Estimated by a model fitted to DFT

Within ML-r2SCAN, migration of interstitial Mo in AlAs in F-43m (zinc-blende, charge 0) is found to have a migration barrier of 1.48 eV.

Nb-site Y with an adjacent Nb vacancy in Nb in Im-3m (bcc) was studied in ML-predicted r2SCAN, where its kinetic barrier to long-range diffusion equals 1.13 eV.

Within ML-estimated r2SCAN, W in interstitial configuration in the +4 charge state in YF3 (orthorhombic) is found to have a migration barrier of 2.08 eV.

Within estimated r2SCAN, the +2 state of Fe_Sc–V_Sc pair in Sc2O3 in Ia-3 (bixbyite) is found to have a migration barrier of 2.77 eV.

Within ML-r2SCAN, Y in interstitial configuration, q = +1 in HfO2 in P21/c (monoclinic) is found to have a rate-limiting migration barrier of 2.32 eV.

The S_O-V_O pair, q = 0 in LiTaO3 in R3c (rhombohedral) was studied in ML-r2SCAN, where its activation energy for migration equals 3.42 eV.

Zn in interstitial configuration [0] in α-Al2O3 was studied in surrogate HSE06, where its kinetic barrier to long-range diffusion equals 1.5 eV.

Within ML-HSE06, substitutional Zr on the C sublattice diffusing with a C vacancy carrying total charge -2 in SiC in F-43m (3C) is found to have a rate-limiting migration barrier of 4.53 eV.

Within ML-r2SCAN, mobile interstitial Lu in charge state +3 in MgO (rock-salt) is found to have a hopping barrier for long-range diffusion of 3.6 eV.

Mobile interstitial Mn with charge +1 in GeO2 (α-quartz) was studied in ML-r2SCAN, where its migration barrier equals 0.47 eV.

Within ML-estimated r2SCAN, interstitially diffusing Br carrying total charge +3 in YOF (rhombohedral) is found to have a migration barrier of 1.77 eV.

The +1 state of I_O + V_O complex in tetragonal SrTiO3 was studied in estimated HSE06, where its migration barrier equals 2.08 eV.

Within ML-estimated HSE06, Ar(i)^0 in zinc-blende CdTe is found to have an energy barrier for diffusion (excluding formation) of 0.8 eV.

The interstitial Br atom carrying total charge -1 in rutile SnO2 was studied in ML-HSE06, where its energy barrier for diffusion (excluding formation) equals 0.33 eV.

Within ML-r2SCAN, interstitial C diffusion in Ga2O3 in C2/m (β-phase, charge +2) is found to have a migration barrier of 1.28 eV.

As on interstitial sites in charge state +3 in cuprite Cu2O was studied in surrogate r2SCAN, where its long-range migration barrier equals 0.92 eV.